Rough figures, taken from calculations and perturbed at random

monoclinic HfO2, N on O's site next to N on O's site by approximate HSE06 => ε(+4/+3) above the valence band maximum 1.33 eV